| Compound | Functional | Unrelaxed work of separation [J/m²] |
|---|---|---|
| monolayer WSe2 on Sb(0001) | ML-r2SCAN+rVV10 | 0.26 |
| monolayer h-BN on RuAl(110) | ML-r2SCAN+rVV10 | 0.40 |
| WSi$_2$(110)/1L-HfSe$_2$ contact | ML-r2SCAN+rVV10 | 0.77 |
| monolayer GaTe on ZrC(100) | ML-r2SCAN+rVV10 | 0.44 |
| TiS$_2$/1L-ZrS$_3$ contact | ML-r2SCAN+rVV10 | 0.27 |
| Td-WTe$_2$/1L-PdSe$_2$ contact | ML-r2SCAN+rVV10 | 0.28 |
| Bi(0001)/1L-antimonene contact | ML-r2SCAN+rVV10 | 0.31 |
| NbSe$_2$/1L-α-In$_2$Se$_3$ (octahedral In down) contact | ML-r2SCAN+rVV10 | 0.24 |
| W(110)/1L-α-In$_2$Se$_3$ (tetrahedral In down) contact | ML-r2SCAN+rVV10 | 5.14 |
| RhTe$_2$/1L-WSSe (S side down) contact | ML-r2SCAN+rVV10 | 0.31 |
| Re(0001)/1L-PtSe$_2$ contact | ML-r2SCAN+rVV10 | 1.74 |
| TaC(100)/1L-ZrSe$_3$ contact | ML-r2SCAN+rVV10 | 1.32 |
| Sb(0001)/1L-BiOBr contact | ML-r2SCAN+rVV10 | 0.24 |
| Ag(110)/1L-ZrNCl contact | ML-r2SCAN+rVV10 | 0.47 |
| Mo(111)/1L-antimonene contact | ML-r2SCAN+rVV10 | 4.08 |
| Ga(010)/1L-GaTe contact | ML-r2SCAN+rVV10 | 0.41 |
| Rh(100)/1L-BiOCl contact | ML-r2SCAN+rVV10 | 0.77 |
| Cu(110)/1L-SnSe$_2$ contact | ML-r2SCAN+rVV10 | 3.69 |
| monolayer MoSSe (Se side down) on Nb2CS2 | ML-r2SCAN+rVV10 | 0.36 |
| Ru(10$\bar{1}$1)/1L-α-In$_2$Se$_3$ (octahedral In down) contact | ML-r2SCAN+rVV10 | 3.69 |
| Cd(0001)/1L-GeSe contact | ML-r2SCAN+rVV10 | 0.55 |
| graphite/1L-GaSe contact | ML-r2SCAN+rVV10 | 0.28 |
| monolayer α-In2Se3 (tetrahedral In down) on Fe(110) | ML-r2SCAN+rVV10 | 3.77 |
| Ir(111)/1L-GeS contact | ML-r2SCAN+rVV10 | 2.16 |